Estimates, from a fitted model

Columns: ML-estimated band gap energy [electronvolts]; ML-estimated thermal conductivity λ [W m⁻¹ K⁻¹]; ML-estimated polycrystalline bulk modulus [GPa]; ML-estimated dielectric constant
CrTe2Cu, 0.19, 1.4, 52, 18
Cs3AsSn2Se11, 1.65, 0.48, 15.5, 10
GaAgTeSe, 1.44, 0.9, 46.2, 11
W3SnSe7, 1.09, 3.7, 50.1, 17
TbP5O14, 7.54, 2.4, 52, 6.1
Ba0.05Sr1.95Cu3S2O2, 1.81, 1.6, 74, 17
La3.9Pr0.1FeAs2S10, 1.30, 1.1, 58, 18
In0.23Al0.77As0.8P0.2, 2.17, 8, 73, 11